# Values estimated by a neural network (not simulated directly)

| Compound | Functional | Density [g/cm³] |
|---|---|---|
| glassy As<sub>0.61</sub>Te<sub>0.22</sub>Se<sub>0.17</sub> | an ML model of a learned potential | 4.8 |
| amorphous V59Si41 oxynitride with 6% N | an ML model of a learned potential | 3.2 |